Surrogate-model predictions for possibly hypothetical materials (not first-principles results).

## Au(111) bonded to orthorhombic perovskite-structured LaScO<sub>3</sub>(100)
ML-r2SCAN+rVV10 results
remark: this method failed a lab check
work of separation: 0.91 J/m²

## Re(0001) bonded to Ga<sub>2</sub>O<sub>3</sub>(010) (β-gallia type)
ML-r2SCAN+rVV10 results
remark: this method failed a lab check
work of separation: 2.47 J/m²

## RuAl(110) on GeO2(0001) (quartz structure)
ML-r2SCAN+rVV10 results
remark: this method failed a lab check
work of separation: 0.59 J/m²

## Zn(0001) on PtCoO2(01−12) (delafossite structure)
ML-r2SCAN+rVV10 results
remark: this method failed a lab check
work of separation: 1.58 J/m²

## Pd(111) bonded to zircon-structured HfSiO<sub>4</sub>(100)
ML-r2SCAN+rVV10 results
remark: this method failed a lab check
work of separation: 1.01 J/m²

## Zn(0001) bonded to wurtzite-structured AlN(11−20)
ML-r2SCAN+rVV10 results
remark: this method failed a lab check
work of separation: 1.16 J/m²

## Ru(0001) bonded to Ti-terminated 211 MAX-structured Ti<sub>2</sub>AlN(0001)
ML-r2SCAN+rVV10 results
remark: this method failed a lab check
work of separation: 6.09 J/m²

## AgMg(110) bonded to rock salt-structured NbN(110)
ML-r2SCAN+rVV10 results
remark: this method failed a lab check
work of separation: 2.31 J/m²